Estimated by a model fitted to DFT

ML-estimated r2SCAN meta-GGA gives migration of the As(Si)–V(Si) pair in carborundum (P6_3mc, No. 186) (4H, neutral charge state) a migration barrier of 4.52 eV. surrogate r2SCAN meta-GGA gives migration of the Fe interstitial in zinc telluride (F-43m, No. 216) (zinc-blende, 1+ charge state) a migration barrier of 0.4 eV.